Crystal & Space group & System & Functional & Heat of solution from its element [eV] \\
\hline
As & R-3m & dilute Pd solute & ML-r2SCAN+rVV10 & 0.0 \\
hafnium metal & P6$_3$/mmc & As at infinite dilution & ML-r2SCAN meta-GGA & -0.7 \\
hcp molybdenum & - & Ba at infinite dilution & ML-r2SCAN meta-GGA & 6.4 \\
elemental iron & Fm$\bar{3}$m & Ni at infinite dilution & ML-r2SCAN meta-GGA & 0.1 \\
elemental bismuth & R$\bar{3}$m & Nb at infinite dilution & ML-r2SCAN+rVV10 & 2.6 \\
Ti & P6/mmm & dilute Zn solute & ML-r2SCAN meta-GGA & -0.2 \\